Q: What does ML-r²SCAN and r²SCAN+rVV10 give for GeTe3Zr [C222_1]?
A: The ε_s is 23.8.

Q: What does ML-DFT-r2SCAN give for Hf7Hg6Zr2 [P-3c1]?
A: The enthalpy of formation is -0.11 eV/atom.

Task: estimate the ML-DFT-r2SCAN result for La3MgS7Sb [P1] (at 300 K).
Answer: lattice thermal conductivity κ_l in the absence of isotopic disorder 0.91 W/m-K

Q: What does ML-DFT-HSE06 give for the HSSc (20-21) surface [P-6m2] (from the bulk band edges)?
A: The ionization potential (IP) is 5.12 eV.

Task: estimate the ML-r²SCAN+rVV10 result for tetragonal SrWO4(001)/rhombohedral RbSmSe2(10-14) (remark: this method failed a lab check).
Answer: work of interfacial separation 0.61 J/m²

Q: What does ML-r²SCAN+rVV10 give for amorphous Ge–As–Te (11 at.% Ge, 25 at.% As and 64 at.% Te) (remark: a learned potential made the glass)?
A: The per-atom formation energy is 0.10 eV/atom.

Q: What does ML-DFT-HSE06 give for the CoF5Ni (010) surface [Immm] (from the bulk band edges)?
A: The ionization potential (IP) is 9.73 eV.

Q: What does ML-DFT-r2SCAN give for Li5AlHF7 [P213] (at 300 K)?
A: The lattice thermal conductivity κ_l in the absence of isotopic disorder is 2.76 W/m-K.